These calculated values have been blurred a little, so none is exact

Compound  Space group  Case  Method  Binding energy for C_O(-2) + v_O(+2) → C_O–v_O(0) [eV]
monoclinic HfO2  P21/c  missing O atom beside a C atom occupying an O site  approximate HSE06  2.18